Output of a DFT surrogate for known or invented materials (not simulated directly).

MgZnSi2P4 [Pc] / ML-HSEsol / electronic permittivity 8
LaBi2O4I [P4/mmm] / ML-r2SCAN and PBEsol / electronic permittivity 6.8